Compound, Space group, Method, Ionization potential [eV]
(100)-oriented SrSnTe₂ surface, #141, ML-r²SCAN+rVV10, 4.32